Source of all values: a machine-learned model estimating the named method's output, not calculations or measurements. Some random noise has been added.

In this work, the binding energy for neutral pair from neutral constituents (positive if bound) for a pair made of substitutional O and a Zr interstitial defect in diamond cubic Si (Fd-3m) at the estimated HSE level is 2.51 eV.
For the complex binding energy (neutral pair from neutral constituents, positive if bound) for a vacancy–Ta defect pair (Vac$_\text{Ge}$–Ta$_\text{Ge}$) in rutile germanium dioxide (P4$_{2}$/mnm), the estimated HSE value is about 3.8 eV.
Turning to a substitutional tin atom at an interface site in the a-Zr0.9Y0.1O1.95/Si(100) stack (remark: an idealized interface; a learned potential made the glass), the estimated r²SCAN segregation energy (best interface site versus semiconductor bulk, negative values favour pile-up) amounts to about -0.6 eV.
With the estimated r²SCAN functional, the relaxed work of separation (cost per unit area of detaching the film, with the impurity on the more favourable face) for a film of Ag(111) on delafossite-type PtCoO2(01-12) with boron at a dose of 9.3e14 cm^-2 at the interface (remark: not checked against measurements) works out to about 1.5 J m-2.
Our estimated r²SCAN estimate of the work of separation (relaxed, with the impurity staying on whichever surface gives the lower energy) for TiN(001) in contact with ζ-Fe2N-type Mo2C(111) across an interface containing 4.8 atoms/nm² of boron (remark: not checked against measurements) is about 1.9 J m-2.
Using estimated HSE, we find that the pair dissociation energy (energy needed to split the neutral pair into isolated neutral defects) for a single tungsten adatom as a nearest neighbour of the fluorine adatom in WSe2 monolayer is 2.9 eV.
System: an adsorbed nitrogen atom with sulfur occupying one Se site as its nearest neighbour in MoSe2 monolayer; functional: estimated HSE; neutral complex binding energy: about -0.13 eV.
